Machine-learning estimates, not calculations

According to ML-estimated hybrid DFT (HSE06), Cd at the C position paired with vanadium at the Si position in 4H-carborundum [P6$_3$mc] has an E$_{bind}$ (positive if bound) for neutral defects of 1.84 eV.